Surrogate-model predictions

With ML-estimated HSE06, we obtain for interstitial Cu next to interstitial N in monoclinic HfO2 a binding energy (positive if they attract) (Cu_i(-1) + N_i(-3) → Cu_i–N_i(-4)) of 0.13 eV.
With surrogate HSE06, we obtain for an Ag_Si substitution next to a Sn_Si substitution in c-Si a binding energy (attraction positive) for Ag_Si(0) + Sn_Si(0) → Ag_Si–Sn_Si(0) of 0.29 eV.